NpO(PO4) (space group P21/c); ML-r2SCAN; average electron effective mass 12.7 m_e
BiFe2GdO6 (space group Pm); ML-r2SCAN; average electron effective mass 4.5 m_e
Na2AgPS4 (space group C2); ML-r2SCAN; average electron effective mass 0.74 m_e
Sm2YScCr2O9 (space group R3c); ML-r2SCAN+U; average electron effective mass 2.38 m_e
C4H6BF4LiO2 (space group P2_12_12_1); ML-r2SCAN+rVV10; average electron effective mass 8.5 m_e
C8H12N2Se2Al2 (space group Cmc2_1); ML-r2SCAN+rVV10; average electron effective mass 2.9 m_e
H4InK (space group P6_3); ML-r2SCAN; average electron effective mass 0.86 m_e
Cu2(AsO4)(OH) (space group Pnnm); ML-r2SCAN; average electron effective mass 7.2 m_e
NaMgN (space group P63mc); ML-r2SCAN+rVV10; average electron effective mass 0.234 m_e
K2LiPaSe4 (space group P2/m); ML-r2SCAN+rVV10; average electron effective mass 9.8 m_e
Li2Na2SSe4W (space group P2_12_12_1); ML-r2SCAN; average electron effective mass 1.91 m_e
Ca6CrO8 (space group Fm-3m); ML-r2SCAN+U; average electron effective mass 6.7 m_e
AgBiO8W2 (space group C2/c); ML-r2SCAN; average electron effective mass 1.89 m_e
Cl10Cs3InK2Sn (space group P2/m); ML-r2SCAN+rVV10; average electron effective mass 1.09 m_e
TlFe(CO)3(CN)3 (space group R-3); ML-r2SCAN+rVV10; average electron effective mass 8.2 m_e
B2C2Ca (space group Cmce); ML-r2SCAN; average electron effective mass 0.49 m_e
C6H13ClO4 (space group P2/c); ML-r2SCAN+rVV10; average electron effective mass 2.9 m_e
BaMnO4 (space group P-1); ML-r2SCAN; average electron effective mass 7.7 m_e
Na6CuNi3OsF22 (space group Pm); ML-r2SCAN+U+rVV10; average electron effective mass 8.3 m_e
Al7Ga2P9 (space group P6_3cm), carriers: electrons; ML-HSE06 with spin-orbit coupling where it matters, over all directions; average electron effective mass 0.42 m_e
ClHMgO (space group P6_3mc); ML-r2SCAN; average electron effective mass 0.40 m_e
N4Si2Zr (space group P-3m1); ML-r2SCAN; average electron effective mass 0.72 m_e
C11H12ClN3O (space group P-1); ML-r2SCAN+rVV10; average electron effective mass 6.1 m_e
C6H6FNO2S (space group Cc); ML-r2SCAN+rVV10; average electron effective mass 5.5 m_e